Compound	Space group	Theory	Intensity reflection coefficient at 650 nm [%]
Zn2PtBi2	R-3m	ML-DFT (r2SCAN)	65
Ni2Rh2AlP	P4mm	ML-DFT (r2SCAN)	53
Pd5Sb2Se2	C2/m	ML-DFT (r2SCAN)	64
Ba2Ga3Si4P	P-4m2	ML-DFT (r2SCAN)	53
Na2SrIn4	C2/c	ML-DFT (r2SCAN)	61
Sr6Pt2P	C2/m	ML-r2SCAN+rVV10	39
K2LiTe	R3m	ML-r2SCAN+rVV10	15
CsFe5CoAs2P2	Pm	ML-DFT (r2SCAN)	49